Estimates, from a fitted model

# ML-estimated formation enthalpy [eV/at.]; ML-estimated heat conductivity [W/(m K)]; ML-estimated characteristic Debye temperature [kelvins]; ML-estimated modulus of compression [GPa]
Rh$_3$Hf$_2$Si$_4$: -1.0 9.5 369 200
CuFeV$_2$O$_7$: -2.0 2.51 410 76
Mo$_{1.64}$Pt$_{2.36}$ (space group P6$_3$/mmc): -0.30 26.6 365 280
YAu2 (space group Fd-3m): -0.79 48.8 229 110
Ce$_2$SeCl$_2$: -2.3 2.70 212 41
TaRb$_2$F$_7$: -3.4 1.06 186 19
AsC$_3$IF$_{10}$: -1.6 1.25 172 10
Fe$_6$PtSi$_6$: -0.38 5.9 540 200
Ru3N: 0.07 18.6 399 290
MgSb$_6$W$_6$O$_{22}$: -1.9 1.77 285 58
Cd$_4$O$_3$: -1.1 2.60 247 100
MoH$_2$: 0.01 41.2 555 180
Si$_6$I$_4$O$_2$: -0.68 2.47 198 19
Na2PtF6: -2.3 1.81 271 34
CdBa$_2$N$_2$: -0.49 1.73 222 49
SnMgO$_3$: -2.4 11.5 565 160
VBa$_2$HO$_5$: -2.7 1.64 297 57
NbCu$_8$: 0.02 44.0 314 150
Sr2Zn7F18: -3.0 1.78 342 75
Hf$_3$Nd: -0.05 12.6 206 76
PbAl: 0.06 24.0 166 45
NH$_4$GaSe$_2$O$_8$: -1.0 1.35 319 31
GaCe$_3$P$_4$: -1.4 2.20 306 80
Fe$_3$Ga$_2$Ge$_3$O$_{12}$: -1.9 3.95 540 170